Surrogate-model predictions

NiAl (110) on Sn-terminated Ti2SnC (0001)
functional: ML-predicted r2SCAN+rVV10
remark: this method has passed no lab check, and failed one on pairs that react
work of separation: 2.06 J/m²

P (010) on Na3OCl (110)
functional: ML-predicted r2SCAN+rVV10
work of separation: 0.44 J/m²

TaS2 (0001) on PbSe (111)
functional: ML-predicted r2SCAN+rVV10
remark: this method failed a lab check: work of separation
work of separation: 0.47 J/m²

FePt (001) on TlInS2 (10-10)
functional: ML-predicted r2SCAN+rVV10
remark: this method failed a lab check: work of separation
work of separation: 1.82 J/m²

LaCuO3 (10-14) on YB12 (110)
functional: ML-predicted r2SCAN+rVV10
work of separation: 4.46 J/m²

Im-3m Ta(110) on Pm-3m FeRh(100)
functional: ML-predicted r2SCAN+rVV10
work of separation: 4.41 J/m²

Ce (111) on Ni2B (112)
functional: ML-predicted r2SCAN+rVV10
remark: this method has passed no lab check, and failed one on pairs that react
work of separation: 3.83 J/m²

t-ZrO2 (001) on BaNiF6 (10-10)
functional: ML-predicted r2SCAN+rVV10
work of separation: 0.58 J/m²

Cu2SiS3 (010) on InN (11-20)
functional: ML-predicted r2SCAN+rVV10
work of separation: 1.22 J/m²

NiF2 (100) on MgSe2 (100)
functional: ML-predicted r2SCAN+rVV10
work of separation: 0.8 J/m²

V (110) on ZnF2 (110)
functional: ML-predicted r2SCAN+rVV10
remark: this method failed a lab check: a work of adhesion's change between two substrates
work of separation: 1.64 J/m²

Mo2N (001) on NbRh3 (100)
functional: ML-predicted r2SCAN+rVV10
work of separation: 4.18 J/m²

Pd (100) on Mo2N (101)
functional: ML-predicted r2SCAN+rVV10
work of separation: 4.61 J/m²

Sr2TiO4 (001) on KCl (100)
functional: ML-predicted r2SCAN+rVV10
work of separation: 0.34 J/m²

I4/mcm TiSb2(101) on Cmm2 V2MoO8(010)
functional: ML-predicted r2SCAN+rVV10
remark: this method failed a lab check: work of separation
work of separation: 1.84 J/m²

RuO2 (110) on NaO (10-10)
functional: ML-predicted r2SCAN+rVV10
remark: this method failed a lab check: work of separation
work of separation: 1.42 J/m²

ScAl3 (111) on SrZnO2 (001)
functional: ML-predicted r2SCAN+rVV10
remark: this method failed a lab check: work of separation
work of separation: 1.63 J/m²

Ir4Si5 (100) on Pd2B (110)
functional: ML-predicted r2SCAN+rVV10
work of separation: 2.48 J/m²

ThRh3 (110) on Sr3BiN (110)
functional: ML-predicted r2SCAN+rVV10
remark: this method failed a lab check: work of separation
work of separation: 2.21 J/m²

Cmcm YGe3(021) on Fm-3m Th(110)
functional: ML-predicted r2SCAN+rVV10
work of separation: 2.64 J/m²

Tb (10-10) on YGa2 (10-11)
functional: ML-predicted r2SCAN+rVV10
work of separation: 2.43 J/m²

Cs (100) on ZrNi3 (0001)
functional: ML-predicted r2SCAN+rVV10
work of separation: 1.08 J/m²

Rh (110) on tetragonal PbTiO3 (210)
functional: ML-predicted r2SCAN+rVV10
remark: this method failed a lab check: work of separation
work of separation: 1.94 J/m²

Ir(111) on Nb2O5(100) (B-type pentoxide structure)
functional: ML-predicted r2SCAN+rVV10
remark: this method failed a lab check: a work of adhesion's change between two substrates
work of separation: 1.26 J/m²

Hf (0001) on rutile-type SiO2 (110)
functional: ML-predicted r2SCAN+rVV10
remark: this method failed a lab check: a work of adhesion's change between two substrates
work of separation: 2.15 J/m²

Cu3Sn (001) on Al (100)
functional: ML-predicted r2SCAN+rVV10
work of separation: 1.86 J/m²

TbHg (100) on BeSe (100)
functional: ML-predicted r2SCAN+rVV10
remark: this method failed a lab check: work of separation
work of separation: 2.33 J/m²

I4/mcm Fe2B(101) on P-3m1 MgBr2(0001)
functional: ML-predicted r2SCAN+rVV10
remark: this method failed a lab check: work of separation
work of separation: 0.23 J/m²

InTe (100) on Bi4Se3 (0001)
functional: ML-predicted r2SCAN+rVV10
work of separation: 0.38 J/m²

Ni2Si (101) on Ge2As2Te5 (0001)
functional: ML-predicted r2SCAN+rVV10
remark: this method failed a lab check: work of separation
work of separation: 1.34 J/m²

TaP (001) on Be (0001)
functional: ML-predicted r2SCAN+rVV10
work of separation: 4.56 J/m²

Pd4Se (001) on Sr3SnO (110)
functional: ML-predicted r2SCAN+rVV10
work of separation: 2.28 J/m²